Neural-network predictions for known or invented materials (not calculations)

crystalline Hf3Pd on an a-ZrO2 substrate, with 7 interfacial O atoms per nm²
functional: ML-r²SCAN
remark: a learned potential made the glass
rigid work of separation: 4.0 J/m2

Mg4TeSe3 (P3m1), selenium antisite on the tellurium site (SeTe)
functional: ML-r²SCAN+rVV10 with HSE06 band edges
remark: further charges may be stable
(+1/0) defect level above the top of the valence band: 0.0 eV

Pm-3m SrMnO3(100) on Fm-3m MgO(100)
functional: ML-r²SCAN+rVV10 with HSE06 band edges
valence-band edge of SrMnO3 above that of MgO: 0.1 eV

H5O2BiBr4 (P2_1/c)
functional: ML-r²SCAN+rVV10
predicted electronic band gap: 3.1 eV

ZrNa2Si3O9 (P6_3/m), zirconium antisite on the silicon site (ZrSi)
functional: ML-HSE06
remark: further charges may be stable
acceptor ionization energy (0/−1): 6.1 eV

LiBe4H21Ga4 (I4), (112)-oriented surface
functional: ML-r²SCAN
surface formation energy: 0.1 J/m2

CoGaZn2MgSe5 (P2_1/m), cobalt vacancy (VCo)
functional: ML-DD-RSH-CAM
remark: further charges may be stable
acceptor ionization energy (0/−1): 1.3 eV

intermetallic Sc4FeAl3 (P4/mmm)
functional: ML-r²SCAN
unscreened plasma frequency: 3.3 eV

AuRuIn6MnSr (P4/mmm)
functional: ML-r²SCAN
K0: 67 GPa

non-crystalline bismuth-antimony-tellurium-selenium (14 at.% Bi, 10 at.% Sb, 31 at.% Te and 45 at.% Se)
functional: ML-r²SCAN
remark: a learned potential made the glass
zero-frequency dielectric constant: 31

NaMgBS3 (Cc)
functional: ML-HSEsol
static relative permittivity: 7

radium indium protactinium oxide Ra2InPaO6 (Fm-3m)
functional: ML-HSE06
predicted electronic band gap: 5.3 eV